The (110) surface of BaMgAlZn5InO12 (I41/acd) was studied in ML-r2SCAN, where its valence band maximum below the vacuum level equals 5.06 eV.
Ca3Lu2Sn6S13 (P1) was studied in ML-r2SCAN, where its CBM effective mass equals 0.51 m₀.
Within ML-HSE06, IrSiSe3 (R-3) is found to have an electronic dielectric constant of 9.4.
Within an ML model of a dielectric-dependent hybrid with spin–orbit coupling, the junction between β-(Al0.625Ga0.375)2O3 and β-(Al0.75In0.25)2O3, strained to β-Al0.5Ga1.5O3 (−201) (remark: this method failed a lab check) is found to have a CBM of β-Al1.5In0.5O3 relative to β-Al1.25Ga0.75O3 of -0.12 eV.
Within ML-r²SCAN+rVV10, orthorhombic Ta5B6(010) with a tetragonal AgAlSe2(101) overlayer (remark: this method failed a lab check) is found to have an ideal work of separation (W_sep) of 1.96 J/m2.
I4/mmm Sr3Ti2O7(001) on P4/nmm SrTiN2(001) was studied in ML-r²SCAN+rVV10 with HSE06 band edges, where its VBM of Sr3Ti2O7 relative to SrTiN2 equals -1.81 eV.
tetragonal TeO2(110) with a cubic ZrC(100) overlayer was studied in ML-r²SCAN+rVV10 (remark: this method failed a lab check), where its ideal work of separation (W_sep) equals 1.14 J/m2.
Within ML-r2SCAN, BiCdS2Cl (C2/m) (remark: without LO-TO splitting) is found to have an ω_max(Γ) of 305 cm-1.